tetragonal CaPt2Au4(105) slab (space group I4/mmm, #139)
functional: ML-r²SCAN
adsorption energy of F by r2SCAN: -0.98 eV

Tc2MnSi (space group I4mm)
functional: ML-r²SCAN
predicted band gap: 0.00 eV

Amm2 BaTiO3(010) on Fm-3m Rb2Se(110)
functional: ML-r2SCAN+rVV10 with HSE06 band edges
valence offset (film less substrate): -1.71 eV

Au(110) contact to GaSe monolayer
functional: ML-r2SCAN+rVV10
unrelaxed work of separation: 0.59 J/m²

triclinic Rb2Cu3H6(010) slab (space group P-1, #2)
functional: ML-r²SCAN
ionization potential: 3.11 eV

monoclinic PWO6 (space group P21/c, #14), absolute temperature 300 K
functional: ML-r²SCAN
isotopically pure lattice thermal conductivity: 4.4 W/(m K)

As (space group R-3m), dilute Sr solute
functional: ML-r2SCAN+rVV10
heat of solution from its element: -0.75 eV

K2Ba2ZnGe2Rh (space group Pmma)
functional: ML-r²SCAN
bulk modulus: 19.2 GPa